Calculated results with some random noise added

When a Cd dopant on a Ga site paired with a Zn dopant on a Ga site in GaN is calculated with approximate HSE, the acceptor level (0/1−) above E$_{v}$ is 0.22 eV. When an O dopant on a N site paired with interstitial N in AlN is calculated with approximate HSE (remark: the host may rearrange around O_N–N_i(+1)), the donor level (1+/0) above E$_{v}$ is 2.03 eV.